Output of a DFT surrogate for possibly hypothetical materials.

With ML-HSE06, we obtain for Al(OH)Se (space group P21/m) a bandgap calculated with spin–orbit coupling (SOC) of 3.32 eV. Calculations on Zn2MnSnO6 (space group R3) with ML-HSE06 yield a bandgap calculated with spin–orbit coupling (SOC) of 3.20 eV. Calculations on Ra4Ga2Te6Pb3S5 (space group C2/m) with ML-r²SCAN+rVV10 yield a bandgap calculated with spin–orbit coupling (SOC) of 1.08 eV. Calculations on Na4FrF5 (space group I4) with ML-HSE06 yield a bandgap calculated with spin–orbit coupling (SOC) of 7.36 eV. Calculations on In4SbP3 (space group P-43m) with ML-HSE06 yield a bandgap calculated with spin–orbit coupling (SOC) of 0.66 eV. Calculations on Au4LaPt (space group Cmcm) with ML-r2SCAN yield a bandgap calculated with spin–orbit coupling (SOC) of 0.00 eV. With ML-r2SCAN, we obtain for Mg3Al12Ga4Pd7 (space group P4mm) a bandgap calculated with spin–orbit coupling (SOC) of 0.00 eV. With ML-r2SCAN, we obtain for HfTi3In2N2 (space group P3m1) a bandgap calculated with spin–orbit coupling (SOC) of 0.00 eV. With ML-HSE06, we obtain for CaYScTiO6 (space group Pc) a bandgap calculated with spin–orbit coupling (SOC) of 4.84 eV. Calculations on Po2H6Se (space group P-3) with ML-HSE06 yield a bandgap calculated with spin–orbit coupling (SOC) of 1.74 eV. Calculations on Li2PbO2 (space group C2/c) with ML-HSE06 yield a bandgap calculated with spin–orbit coupling (SOC) of 2.87 eV. Calculations on SrCu2ZrLa4 (space group P3121) with ML-HSE06 yield a bandgap calculated with spin–orbit coupling (SOC) of 0.01 eV. With ML-r2SCAN, we obtain for SrCa4Ga7Pt8 (space group C2) a bandgap calculated with spin–orbit coupling (SOC) of 0.00 eV. With ML-HSE06, we obtain for LaHCl2 (space group P63/mmc) a bandgap calculated with spin–orbit coupling (SOC) of 5.43 eV. Calculations on CaPtIn (space group P-62m) with ML-r2SCAN yield a bandgap calculated with spin–orbit coupling (SOC) of 0.00 eV. Calculations on Nb2BeAc2O9 (space group Cmc21) with ML-HSE06 yield a bandgap calculated with spin–orbit coupling (SOC) of 4.24 eV. With ML-HSE06, we obtain for NaAgGe4H2O4 (space group C2/m) a bandgap calculated with spin–orbit coupling (SOC) of 2.33 eV. Calculations on SbSF (space group I4122) with ML-r²SCAN+rVV10 yield a bandgap calculated with spin–orbit coupling (SOC) of 1.76 eV. Calculations on Ru2CoTe6 (space group C2/m) with ML-r²SCAN+rVV10 yield a bandgap calculated with spin–orbit coupling (SOC) of 0.00 eV. With ML-r²SCAN+rVV10, we obtain for AgCd2AlS4 (space group Cmmm) a bandgap calculated with spin–orbit coupling (SOC) of 0.66 eV. With ML-r²SCAN+rVV10, we obtain for La3SbSe6 (space group Cmc21) a bandgap calculated with spin–orbit coupling (SOC) of 1.25 eV. With ML-HSE06, we obtain for Pd3Bi2Sn2 (space group C2/m) a bandgap calculated with spin–orbit coupling (SOC) of 0.00 eV. With ML-r²SCAN+rVV10, we obtain for Cs2Rb4Pu2Se3S3 (space group P-1) a bandgap calculated with spin–orbit coupling (SOC) of 0.50 eV. Calculations on Na8ZrNp6P8SN8 (space group Cmm2) with ML-r2SCAN yield a bandgap calculated with spin–orbit coupling (SOC) of 0.07 eV.